# Surrogate-model predictions for materials that may not exist

At the ML-r2SCAN meta-GGA level, LaRh5Si (I4/mcm) shows a magnetic moment of 0.00 μB/atom.